Output of a DFT surrogate for materials that may not exist.

Crystal	Symmetry	Theory	Result
AgRhSiS4	I-4	ML-HSE06 hybrid DFT	electronic permittivity 7.66
CaNbO4	P-1	ML-HSE06 hybrid DFT	electronic permittivity 3.55
beta-NaFeO2-type lithium selenoindate	-	ML-r2SCAN and r2SCAN+rVV10	electronic permittivity 5.28
Al2BP3O12	P6_3/m	ML-HSE06, on the structure from r2SCANh	electronic permittivity in HSE06 2.46
TbTiO3F	P2_1/c	ML-r2SCAN and HSE06	electronic permittivity 4.01
BaRb2MnV2O8	R3	ML-r2SCAN+U and HSE06	electronic permittivity 3.31
AuS2Br2	P-1	ML-HSE06 hybrid DFT	electronic permittivity 7.09
Rb3NbF8	P6_3mc	ML-r2SCAN meta-GGA	electronic permittivity by r2SCAN 2.18
C23H13Cl2NO	P-1	ML-r2SCAN meta-GGA	electronic permittivity 3.43
SrCrSeO6	C2	ML-HSE06 hybrid DFT	electronic permittivity 3.81
Tl2AsBr5	P2_1/c	ML-r2SCAN meta-GGA	electronic permittivity by r2SCAN 5.15
Fe2HfSe4	P4_122	ML-HSE06 hybrid DFT	electronic permittivity 9.3